Crystal; Space group; Functional; Root mean square (RMS) electron velocity on the Fermi surface [×10⁵ m/s]
Hf₃S₄; Cmmm; ML-DFT (r2SCAN); 7.11
Ti₃Ru₄; Cmmm; ML-DFT (r2SCAN); 5.53
Ni₃RhSb₈; P2/m; ML-DFT (r2SCAN); 6.43
Sr3Al4Ge4; Immm; ML-DFT (r2SCAN); 5.18
NdCu₄Ru₈; I4/mmm; ML-DFT (r2SCAN); 2.99
ordered Sc₃SbTe₀.₅S₁.₅; C2/m; ML-DFT (r2SCAN); 3.77
Hf₆MnZn₅; Immm; ML-DFT (r2SCAN); 3.15
Sr₄Ca₅Mg₄Se₅; Pm; ML-DFT (r2SCAN); 3.53
Ba4InO; Cmcm; ML-DFT (r2SCAN); 2.80
Li₈In₃; C2/m; ML-DFT (r2SCAN); 8.6
CaLaFe₂Se₆; P2₁/m; ML-r2SCAN+U; 2.70
Cu₃Rh₂Ga₈; P2/m; ML-DFT (r2SCAN); 6.91
ZrTi₂Zn; P4/mmm; ML-DFT (r2SCAN); 2.22
ZnZr₄Ir₅; P4/mmm; ML-DFT (r2SCAN); 5.20
CoCrGeO₆; P4₂nm; ML-r2SCAN+U; 1.20
Zr5Be3Zn2Bi5; Amm2; ML-DFT (r2SCAN); 3.63